All results below come from a machine-learned surrogate that estimates what the named method would give; none is a calculation or measurement. Some random noise has been added.

In ML-predicted r2SCAN, the interfacial work of separation associated with Sb(0001)/Ta2O5(100) (B-type pentoxide structure) with 6.6e14 Cl atoms per square centimetre between film and substrate (remark: not checked against measurements) is 0.21 J/m².
The relaxed interfacial work of separation obtained with ML-predicted r2SCAN+rVV10 for Cu3Au(111) deposited over S at 0.60 monolayer coverage on IrO2(110) (rutile structure) (remark: this method has passed no lab check, and failed one on pairs that react) is 1.47 J/m².
Modelling the CuPd(110)/bixbyite-type In2O3(110) interface after the addition of Al at a dose of 8.3e14 cm^-2 (remark: this method failed a lab check: a work of adhesion's change between two substrates) with ML-predicted r2SCAN+rVV10, one finds that the relaxed film-substrate work of separation is 3.15 J/m².
Density functional theory with ML-predicted r2SCAN puts the work of separation after relaxation for Cu(001) on TiSi-ended Mn5Si3-type Ti5Si3(0001) with S at an areal density of 5.2 nm^-2 between them (remark: not checked against measurements) at 1.20 J/m2.
ML-predicted r2SCAN+rVV10 | the Al3Sc(111)/rutile-type IrO2(100) stack with B at 9.2 atoms per nm² between the layers (remark: this method has passed no lab check, and failed one on pairs that react) | work of separation (relaxed, with the impurity staying on whichever surface gives the lower energy) | 4.1 J/m2
The ML-predicted r2SCAN+rVV10 value of the work of separation (relaxed, with the impurity staying on whichever surface gives the lower energy) for W(110) deposited over S at 0.50 monolayer coverage on CaZrO3(001) (orthorhombic perovskite structure) (remark: this method failed a lab check: a work of adhesion's change between two substrates) is 0.5 J/m².
[ML-predicted r2SCAN+rVV10] The relaxed separation work (lower of the values for leaving the impurity on the film or on the substrate) for the Ag(111)-on-ZrN(001) (rock salt structure) interface carrying a sheet density of 6.7e14 C atoms per cm² (remark: this method has passed no lab check, and failed one on pairs that react) is 1.3 J/m2.
For CuAu(101) on Ti-ended aluminium diboride-type TiB2(0001) with 9.5 Cl atoms per square nanometre where the two meet (remark: not checked against measurements), ML-predicted r2SCAN gives the relaxed work of separation (impurity left on the energetically preferred surface) as 0.02 J/m².
The ML-predicted r2SCAN number for the relaxed separation work (lower of the values for leaving the impurity on the film or on the substrate) of the Rh(001)-on-La2O3(0001) (A-type sesquioxide structure) interface carrying 1/4 ML of O (remark: not checked against measurements) is 1.16 J/m2.
For Sb(0001)/S-ended Ti2SC(0001) (211 MAX structure) with 3.8e14 atoms/cm² of Cl between film and substrate (remark: this method has passed no lab check, and failed one on pairs that react), the ML-predicted r2SCAN+rVV10 relaxed work of adhesion is 0.28 J/m2.
Turning to a layer of Cu(111) on a substrate of ZrC(001) (rock salt structure) with B at 13.6 atoms per nm² sandwiched between them (remark: this method has passed no lab check, and failed one on pairs that react), the ML-predicted r2SCAN+rVV10 interfacial work of separation amounts to about 3.6 J/m².
If you need the work of separation (relaxed separated slabs minus the joined interface, per unit area, with the impurity on its preferred side) for Ag(001) deposited over H at an areal density of 9.4 nm^-2 on Ru-ended RuSi(111) (caesium chloride structure) (remark: this method has passed no lab check, and failed one on pairs that react), ML-predicted r2SCAN+rVV10 gives 2.01 J/m².
